Task: estimate the ML-r2SCAN+rVV10 shifted to the HSE06 gap result for FrCl5 (space group C2/m).
Answer: refractive index for 589 nm light polarised parallel to the c-axis 2.38

Q: What does ML-DFT-r2SCAN give for calcium rhodium iridium oxide (Ca2RhIrO6) (space group C2/m)?
A: The stiffness coefficient c13 is 131 GPa.

Task: estimate the ML-DFT-r2SCAN result for Ge1 Ho3 In1 Li2 S9 (space group P21).
Answer: F_vib(100 K) 35.2 meV per atom

Task: estimate the ML-DFT-r2SCAN result for cadmium zirconium nitride (CdZr4N3) (space group P63/mmc).
Answer: reflectance at a wavelength of 633 nm 61.6 %

Q: What does ML-DFT-r2SCAN give for copper zinc chloride (CuZnCl4) (space group Cmmm)?
A: The hole effective mass along [001] is 2.60 m_0.

Q: What does ML-DFT-r2SCAN give for VNi6Sn intermetallic (space group P4/mmm)?
A: The ρ × λ (worst axis) is 26.3 ×10⁻¹⁶ Ω m².

Q: What does ML-DD-r2SCANH with spin-orbit coupling give for lithium gold sulfide (Li3AuS3) (space group P21/c)?
A: The Eg^dir − Eg (DD-r2SCANH) is 0.123 eV.

Q: What does ML-DFT-r2SCAN give for As1 Co3 Dy1 Ga9 O22 (space group C2)?
A: The F_vib(600 K) is -25 meV per atom.

Task: estimate the ML-r2SCAN+rVV10 result for lanthanum yttrium sulfide (La5YS6) (space group C2/m).
Answer: interband contribution to ε2 at 0.5 eV 16.6

Task: estimate the ML-r2SCAN shifted to the HSE06 gap+SOC result for CsGeI2Br (space group Cm).
Answer: double refraction for 589 nm light 0.53

Q: What does ML-DFT-r2SCAN give for manganese platinum oxide (Mn4PtO) (space group Cmcm)?
A: The Im(ε) at 633 nm is 18.0.

Q: What does ML-r2SCAN+rVV10 give for C14H10Cl2CdO4 (space group P21/c)?
A: The stiffness coefficient c66 is 6.9 GPa.

Task: estimate the ML-DFT-r2SCAN result for H1 O1 Rb1 (space group P21/c).
Answer: Debye temperature from the mean lattice vibrational frequency 1242 K

Task: estimate the ML-DFT-r2SCAN result for TiRh2Pt intermetallic (space group P4/mmm).
Answer: stiffness coefficient c44 189.9 GPa

Task: estimate the ML-DFT-r2SCAN result for Hf2 O1 Pd3 (space group P4/mmm).
Answer: volume-specific absorption cross-section σ_abs/V of a small sphere in H₂O (400–700 nm) 17.7 μm²/μm³

Task: estimate the ML-DFT-r2SCAN result for Ba6 Bi3 K1 Mg1 Te3 (space group R3).
Answer: mass density 5.34 g/cm3